formula	symmetry	method	band gap pressure coefficient [meV/GPa]
Ni₂SiO₅	P-1	ML-r2SCAN+U	9
Cs₃MoF₆	Fm-3m	ML-r2SCAN+U	90
N10H8Cl2O2	P-1	ML-r2SCAN+rVV10	-36
CuMgInS3	Cm	ML-r2SCAN+rVV10	54
Na4Rh3O12F6	P212121	ML-DFT-r2SCAN	-9
Ba₂CaHf₂O₇	I4/mmm	ML-DFT-r2SCAN	7
NaLiBr₂	P4/nmm	ML-r2SCAN+rVV10	157
Na₂AlO(BO₃)	Pna2₁	ML-DFT-r2SCAN	81
AgCdAlTeSe2	C2221	ML-DFT-r2SCAN	58
SrBi2ZrO6	R3	ML-DFT-r2SCAN	-13
Al₁₂O₁₃	P1	ML-r2SCAN+U	-3
Na₂Co₅W₄O₁₆Cl₄	P-1	ML-r2SCAN+U	-27
Cu3H14C20Br3N6	P21/c	ML-r2SCAN+rVV10	-6
Cu₂CdSiSe₄	Pc	ML-DFT-r2SCAN	63
TlFeF₄	P4₂/m	ML-r2SCAN+U	-88
ZnAgScF₆	P-31c	ML-DFT-r2SCAN	-60
Mg₄Se₃O	C2	ML-r2SCAN+rVV10	65
magnesium diphosphate	C2/m	ML-r2SCAN+U	51
Se₁₄H₁₅O₂₂S₄Sc₃	P-1	ML-r2SCAN+rVV10	-70
Ca2BeCuO4	P3m1	ML-DFT-r2SCAN	0
TiMnTl₃F₁₀	R3	ML-r2SCAN+U	-80
C13H12ClNO	P21	ML-r2SCAN+rVV10	-102
Mg₇VO₈	Pmmm	ML-DFT-r2SCAN	43
Cs2Zn(TiO3)2	R-3m	ML-DFT-r2SCAN	2